# ML estimates for materials that may not exist (not first-principles results)

Formula & Symmetry & Case & Method & Remark & Result \\
\hline
Bi2 Zn1 Zr1 & C2/m & - & ML-r2SCAN+rVV10 & - & volume per atom 24 Å³/atom \\
AgMg(110) bonded to Al$_{2}$O$_{3}$(100) (β-gallia structure) & - & - & ML-r2SCAN+rVV10 & this method failed a lab check & Young–Dupré contact angle 124 degrees \\
InSb3O9 & Pnma & - & ML-r2SCAN shifted to the HSE06 gap & - & birefringence Δn at long wavelengths 0.04 \\
Ir1 N1 Zr1 & Pnma & - & ML-r2SCAN meta-GGA & - & first moment of the normalized phonon density of states 274 1/cm \\
In4 Mg3 Se9 & C2 & - & ML-r2SCAN+rVV10 shifted to the HSE06 gap & - & direct optical absorption coefficient α at λ = 589 nm 1 per μm \\
Cl1 Dy2 O4 Yb1 & P4/mmm & 300 K & ML-r2SCAN meta-GGA & - & constant-volume heat capacity 2.2 MJ/(m³ K) \\
Ba1 Ga1 Ni1 Zn2 & Imm2 & - & ML-r2SCAN meta-GGA & - & visible light transmission (VLT) through a 10 nm film 28 % \\
Ge5 In9 Nb3 Pr3 Si3 & Pmm2 & - & ML-r2SCAN meta-GGA & - & product of resistivity and mean free path 33 ×10⁻¹⁶ Ω m² \\
Ca2ZnBiP & P21/m & - & ML-r2SCAN+rVV10 and r2SCAN & - & hole polaron effective mass 0.16 m_0 \\
Al11 La3 & Immm & - & ML-r2SCAN meta-GGA & probably metallic, and in good metals electrons carry most of the heat & theoretical minimum κ$_{L}$ 0.9 W/m-K \\
B1 Mg1 Pd2 Sr2 & Ibam & - & ML-r2SCAN meta-GGA & - & total solar absorptance of an opaque surface 40 % \\
Cl6 O1 Sr4 & P6$_{3}$mc & - & ML-r2SCAN+rVV10 & - & F$_{vib}$(298 K) -29 meV/atom \\